Machine-learning estimates for known or invented materials

[ML-DFT (r2SCAN)] Zn4Au3In (#71): reflectance at a wavelength of 650 nm = 80.7 %